Properties predicted by machine learning

With ML-HSE06 + SOC, we obtain for the InAlN (25% In)–InAlN (6.25% In) heterointerface, strained to Al0.375Ga0.625N (0001) (remark: this method failed a lab check) a band offset CBM(In0.0625Al0.9375N) − CBM(In0.25Al0.75N) of 1.00 eV.